Estimates from a network trained on simulations for known or invented materials:

- ML Bi2Te3 on a ZrTe2 electrode: ML-r2SCAN+rVV10 with HSE06 band edges (remark: this method failed a lab check) electron barrier -0.07 eV